Estimates for ideal, clean interfaces

Q: What does surrogate r²SCAN+rVV10 give for CaI2(0001) [P-3m1] on a GaP(110) [F-43m] substrate?
A: The work of separation per unit area is 0.19 J/m².

Q: What does surrogate r²SCAN+rVV10 give for Pm-3m ScPt3(100) on Fm-3m ThP(100)?
A: The work of separation per unit area is 3.37 J/m².

Q: What does surrogate r²SCAN+rVV10 give for NdB6(111) [Pm-3m] on a FeP2(001) [Pnnm] substrate (remark: this method failed a lab check: work of separation)?
A: The work of separation per unit area is 2.15 J/m².

Task: estimate the surrogate r²SCAN+rVV10 result for Ba3In2O6(001) [I4/mmm] on a C(111) [Fd-3m] substrate.
Answer: work of separation per unit area 1.18 J/m²